Q: What does ML-r2SCAN+D4 give for As₄TeS₂ in P-1?
A: The bulk modulus B is 11.3 GPa.

Q: What does ML-r2SCAN+rVV10 give for Tb4SeS5 in C2/m (remark: without LO-TO splitting)?
A: The highest phonon wavenumber at q = 0 (without LO–TO splitting) is 305 cm-1.